Surrogate-model predictions

HfO2 (hafnium oxide) (Pca21, #29), (Si_Hf + C_i) complex | ML-estimated HSE06 hybrid DFT | pair binding energy (E_F at midgap, isolated defects minus complex) 2.38 eV